According to ML-r2SCAN+rVV10, Cu2CdSiTe4(110) (I-42m)/LaCuO3(11-20) (R-3c) (remark: this method failed a lab check) has a work of separation per unit area of 1.31 J/m^2. At the ML-r2SCAN+rVV10 level, Hf2S(10-12) (P63/mmc)/SrAu2O4(110) (I41/a) (remark: this method failed a lab check) shows a work of separation per unit area of 6.27 J/m^2. According to ML-r2SCAN+rVV10, ScAs(100) (Fm-3m)/SiSe2(100) (Ibam) (remark: this method failed a lab check) has a work of separation per unit area of 0.27 J/m^2. At the ML-r2SCAN+rVV10 level, Li(110) (Im-3m)/Na3PaF8(001) (I4/mmm) (remark: this method failed a lab check) shows a work of separation per unit area of 0.97 J/m^2. At the ML-r2SCAN+rVV10 level, TaAs2(20-1) (C2/m)/LiZn(111) (Fd-3m) (remark: this method failed a lab check) shows a work of separation per unit area of 1.65 J/m^2. According to ML-r2SCAN+rVV10, FeGa3(101) (P42/mnm)/MgH2(110) (P42/mnm) (remark: this method failed a lab check) has a work of separation per unit area of 1.16 J/m^2. According to ML-r2SCAN+rVV10, TiC(100) (Fm-3m)/TaON(11-1) (P21/c) (remark: this method failed a lab check) has a work of separation per unit area of 1.66 J/m^2. According to ML-r2SCAN+rVV10, P63/mmc Ru2B3(10-10) on Pm-3m LiTl(100) (remark: this method failed a lab check) has a work of separation per unit area of 2.32 J/m^2.